Surrogate-model predictions

Calculations on Br replacing an O atom paired with a C_O substitution in HfO2 (Pca21) with ML-predicted HSE06 (remark: shallow levels aren't counted) yield a ε(+3/+1) above the valence band maximum of 2.79 eV.